Machine-learning estimates for known or invented materials (not first-principles results).

[ML-r2SCAN+rVV10] titanium-zirconium-boron-carbon glass (26 at.% Ti, 25 at.% Zr, 30 at.% B and 19 at.% C, 2.284 g/cm3) (remark: a learned potential made the glass): formation energy = -0.38 eV/atom